ZnGeO₃(0001) (R3̄) on a Be₂C(111) (Fm3̄m) substrate, lattice match 2 / ML-r2SCAN+rVV10 with HSE06 band edges / VBO (ZnGeO₃ − Be₂C): -4.0 eV
amorphous Y0.9Si0.1P1.03 on GaN / ML-r2SCAN with hybrid band edges (remark: a learned potential made the glass; this method failed a lab check) / conduction band offset (barrier for electrons): 0.7 eV
a-SiO₂/a-HfO₂ heterostructure with a ternary oxide interlayer of 75 cation% Sr and 25 cation% Tc / ML-r2SCAN (remark: a learned potential made the glass; this method failed a lab check; the HfO2 is largely crystalline) / gate threshold voltage shift: -0.87 V
a-Si₀.₈Sm₀.₂O₁.₉/InGaAs₂ insulator-semiconductor interface / ML-r2SCAN with hybrid band edges (remark: a learned potential made the glass; this method failed a lab check; 4f levels left out) / conduction band offset (barrier for electrons): 4.1 eV
Sc₂AgKTe₄ in Cmcm, #63 / ML-HSE06 / formation enthalpy: -1.2 eV per atom
NaI(100) (Fm3̄m) on a Si(100) (Fd3̄m) substrate / ML-r2SCAN+rVV10 with HSE06 band edges / VBO (NaI − Si): -2.2 eV
Hf₃ScS₆ in C2/m, #12, (100) face / ML-r2SCAN / specific surface energy: 0.6 J m-2
a-TiSiZrLaOx (Ti:Si:Zr:La = 42:22:20:16) / ML-r2SCAN+rVV10 (remark: a learned potential made the glass) / volumetric mass density: 4.4 g/cc
RuIn₃(001) (P4₂/mnm)/Sc₂O₃(100) (Ia3̄) interface / ML-r2SCAN+rVV10 (remark: this method failed a lab check) / work of separation W_sep: 1.4 J m-2
SnZn₂Ti₄V in P4/mmm, #123 / ML-r2SCAN / modulus of rigidity (G): 52 GPa
a-SiO₂/a-HfO₂ heterostructure with a ternary oxide interlayer of 75 cation% Be and 25 cation% Pm / ML-r2SCAN (remark: a learned potential made the glass; this method failed a lab check; the HfO2 is largely crystalline) / gate threshold voltage shift: -0.13 V
CuCrP2Se6 in C2 / ML-r2SCAN and HSE06 / low-frequency dielectric constant: 13